ML-DFT-r2SCAN gives the Ca–Sm antisite pair in Ca2O6SmTa (space group P2_1) (charge: 0) a close anti-site pair energy of 0.57 eV.
ML-r2SCAN+rVV10 gives Al2CaLi (space group Cmcm) a rigidity modulus of 31.3 GPa.
ML-DFT-r2SCAN gives Au alloyed with Br (T = 450 K) a free energy of grain boundary segregation of -0.61 eV.
ML-DFT-r2SCAN gives O9Pb3SrTi (space group P-6c2) (remark: without LO-TO splitting) a top zone-centre optical mode of 661 cm^-1.
ML-r2SCAN+rVV10 with HSE06 band edges predicts that rhombohedral KSmS2(10-14) on top of hexagonal Na3As(0001) (remark: 4f levels left out) has a valence band offset (KSmS2 relative to Na3As) of -1.81 eV.
ML-DFT-r2SCAN predicts that As2Cu3K3 (space group R-3m) has a valence-band hole effective mass of 1.31 m_e.
ML-r2SCAN+rVV10 gives a neutral copper vacancy in Cu2Se2Sr (space group Pnma) (copper-rich environment) a defect formation enthalpy ΔH_f of -0.26 eV.
ML-r2SCAN with HSE06 band edges gives platinum in an interstitial position in BO12S3Y (space group C2/c) (growth conditions giving the lowest defect formation energy) (remark: further charges may be stable) a midgap formation energy of 4.27 eV.